At the ML-r2SCAN with HSE06 band edges level, nitrogen at the sulfur position in CuPt2S4 (P2/m) (remark: further charges may be stable) shows a transition level above valence band (0/-1) of 0.12 eV.
At the ML-HSE06 level, magnesium at the gallium position in InGaO3 (R-3) (remark: further charges may be stable) shows a transition level above valence band (0/-1) of 0.65 eV.